Predictions of a model fitted to DFT

Crystal & Space group & Method & Remark & Result \\
\hline
triclinic P$_{20}$H$_{12}$N$_2$As$_8$ & P$\bar{1}$ & ML-r²SCAN+rVV10 shifted to the HSE06 gap & - & long-wavelength refractive index 2.6 \\
orthorhombic ZrGeTe$_3$S & Cmc2$_1$ & ML-r²SCAN+rVV10 & - & electron effective mass along the c axis 0.7 m_e \\
rhombohedral Fe$_4$CoNiP$_4$ & R$\bar{3}$m & ML-r2SCAN & - & phonon free energy F$_{ph}$(298 K) 18 meV per atom \\
Nb$_3$In in contact with AlGaN$_2$(000$\bar{1}$) & - & ML-r²SCAN with HSE06 band edges & this method failed a lab check & barrier height Φ$_{Bp}$ 2.5 eV \\